All results below come from a machine-learned surrogate that estimates what the named method would give; none is a calculation or measurement. Some random noise has been added.

For the defect-pair binding energy of Be on a host lattice site adjacent to Sr occupying one C site in C (Fd-3m) (remark: all defects neutral), ML-HSE06 yields 5.1 eV.
System: a pair of adjacent defects in zinc-blende GaP comprising the O-on-P substitution and a single W interstitial; functional: ML-HSE06; binding energy (cost of moving the two defects far apart, all species neutral): 1.2 eV.
We report the ML-HSE06 neutral-pair binding energy for N at an interstitial site with Au at an interstitial site as its nearest neighbour in rhombohedral LaAlO3 as about 1.8 eV.
Our ML-HSE06 estimate of the defect-pair binding energy for a pair of adjacent defects in monolayer MoS2 comprising In substituting for Mo and a single Sc adatom (remark: all defects neutral) is 2.77 eV.
Next is the nearest-neighbour pair of substitutional La on the B site and an extra Ti atom between lattice sites in cubic BN, where ML-HSE06 puts the defect binding energy (pair and separate parts all uncharged, positive means bound) at 1.35 eV.
Entry for the Ta_i defect with H at a site normally held by N as its nearest neighbour in cubic BN (remark: all defects neutral): ML-HSE06 pairwise binding energy = 7.68 eV.
ML-HSE06 predicts the neutral-state binding energy for interstitial Mn directly beside an extra Ni atom between lattice sites in α-Al2O3 to be 0.5 eV.
Q: What is the ML-HSE06 binding energy for the Ti adatom adjacent to the Mg_Mo substitutional defect in monolayer MoSe2 (remark: all defects neutral)? A: 2.6 eV.
Note on a single Co interstitial and substitutional N on the O site on neighbouring sites in wurtzite BeO: pair dissociation energy (energy needed to split the neutral pair into isolated neutral defects) with ML-HSE06 is 7.3 eV.
Property: binding energy (neutral pair relative to its separate neutral parts, positive if bound); system: zinc-blende GaSb containing the V_Ga defect and an interstitial H atom as nearest neighbours; ML-HSE06 value: 2.18 eV.
Based on ML-HSE06, the pair binding energy (neutral charge states, negative if unbound) for the 1NN complex of substitutional F on the O site with interstitial Zr in SnO (P4/nmm) is estimated at about 0.5 eV.
Density functional theory with ML-HSE06 puts the pair binding strength (energy by which the neutral pair lies below its separate neutral constituents) for a defect pair in bulk 2H-WS2 with C at an interstitial site next to one Ni atom in an interstitial position at 0.0 eV.
For the binding energy for a defect pair in BeO (P63mc) with one C atom in place of a host O atom next to interstitial O (remark: all defects neutral), the ML-HSE06 value is about 5.0 eV.
We consider the 1NN complex of a single Ag interstitial with Mo substituting for Ga in wurtzite GaN, for which the ML-HSE06 binding energy (separated minus paired, all defects neutral) is 0.7 eV.
For a complex of the Ta-on-Y substitution and interstitial Ti at nearest-neighbour separation in bixbyite Y2O3, the neutral-pair binding energy (positive when the pair is more stable than its separate neutral parts) at the ML-HSE06 level of theory is about 0.6 eV.
Note that the ML-HSE06 binding energy (energy released when two neutral defects form a neutral pair) for an empty Zn lattice site as a nearest neighbour of vanadium at a site normally held by Zn in zinc-blende ZnS is 3.8 eV.
Turning to substitutional Ba on the W site as a nearest neighbour of the Sc interstitial in WS2 (P63/mmc), the ML-HSE06 pair binding energy (neutral charge states, negative if unbound) amounts to about 2.2 eV.
For a complex of the F_i defect and Nb substituting for Ge at nearest-neighbour separation in GeO2 (P3121), ML-HSE06 gives the neutral-state binding energy as 5.3 eV.
